ML-r2SCAN+rVV10 with HSE06 band edges predicts that Si2N2O (100) (Cmc21) grown on SrPdF6 (01-12) (R-3) has a valence band lineup (Si2N2O measured from SrPdF6) of 2.1 eV.
ML-r²SCAN gives trigonal EuAsO2Br (P-3m1, trigonal) (remark: without LO-TO splitting) a highest phonon wavenumber at q = 0 (without LO–TO splitting) of 746 cm-1.
ML-r2SCAN+rVV10 with HSE06 band edges gives a film of NbAs (101) (I41md) on Sc2Te3 (001) (Fddd) (remark: this method failed a lab check) an n-SBH of 0.2 eV.
ML-HSE gives a chlorine-for-oxygen substitution in orthorhombic ordered Mg0.25Zn0.75O (Pmn21, orthorhombic) (remark: further charges may be stable) a (0/1-) acceptor level above the valence band of 3.7 eV.
ML-r2SCAN+rVV10 with HSE06 band edges gives W (110) on a SrMoO4 (112) (scheelite structure) substrate an n-SBH of 0.8 eV.
ML-r2SCAN+rVV10 predicts that triclinic C6H6AlO8SmS (P-1, triclinic) has an average electron effective mass of 6 m₀.
ML-r2SCAN+rVV10 with HSE06 band edges predicts that a lithium-for-mercury substitution in cubic ordered Hg0.25Cd0.75S (P-43m, cubic) (in the growth that favours it most) (remark: further charges may be stable) has an E_form (EF at midgap) of 0.4 eV.
ML-HSE predicts that the (110) surface of tetragonal RbPrSe2 (P42/nmc, tetragonal) (from the bulk band edges) (remark: 4f levels left out) has an ionization potential of 5.0 eV.
an ML model of the study of adsorption in HSE06 (starting from r2SCAN's structures) predicts that the (102) surface of orthorhombic PrVN2 (Pmmn, orthorhombic) has a HSE06 adsorption energy of H of -0.9 eV.
ML-r2SCAN+rVV10 predicts that rhombohedral ordered CaTe0.5S0.5 (R3m, rhombohedral) has an effective mass (holes) of 1.4 m₀.
ML-r²SCAN predicts that orthorhombic Fe3Cu5Pd13Au19 (Cmcm, orthorhombic) has a predicted energy gap of 0.0 eV.
ML-r2SCAN+rVV10 predicts that the In2S3 (001) (I41/amd)/Ag2ZnSnS4 (001) (I-42m) interface (remark: this method failed a lab check) has an interfacial work of separation of 0.7 J/m2.